Estimates for ideal, clean interfaces

Formula	Functional	Remark	Work of separation [J/m²]
cubic V$_{3}$Si(111) on a rhombohedral Al$_{4}$C$_{3}$(0001) substrate	estimated r2SCAN+rVV10	this method failed a lab check: work of separation	2.85
trigonal CaCd$_{2}$Sb$_{2}$(0001) on a rock-salt LiI(111) substrate	estimated r2SCAN+rVV10	-	0.4
film of In(101) on B-terminated aluminium diboride-structured ScB$_{2}$(11$\bar{2}$1)	estimated r2SCAN+rVV10	this method has passed no lab check, and failed one on pairs that react	1.89
hexagonal NbB$_{2}$(10$\bar{1}$1) on a trigonal TiSe$_{2}$(0001) substrate	estimated r2SCAN+rVV10	-	0.72
cubic MgAl$_{2}$O$_{4}$(100) on a tetragonal AlGaAs$_{2}$(001) [zincblende (100)] substrate	estimated r2SCAN+rVV10	-	1.43
trigonal La$_{2}$O$_{2}$S(0001) on a hexagonal MoS$_{2}$(0001) substrate	estimated r2SCAN+rVV10	-	0.45
cubic LaS(100) on an orthorhombic LaRh(010) substrate	estimated r2SCAN+rVV10	-	1.48
cubic CoAl(110) on an orthorhombic LaAsTe(001) substrate	estimated r2SCAN+rVV10	this method failed a lab check: work of separation	1.61
film of Mo(110) on TaN(10$\bar{1}$1) (ε-TaN type)	estimated r2SCAN+rVV10	this method has passed no lab check, and failed one on pairs that react	4.12
hexagonal Co(10$\bar{1}$1) on a cubic KCl(110) substrate	estimated r2SCAN+rVV10	this method failed a lab check: work of separation	0.58
Fm-3m Pb(100) on P63mc AlN(10-10)	estimated r2SCAN+rVV10	this method failed a lab check: work of separation	0.97
film of Ti(0001) on rock salt-structured VN(001)	estimated r2SCAN+rVV10	this method has passed no lab check, and failed one on pairs that react	3.91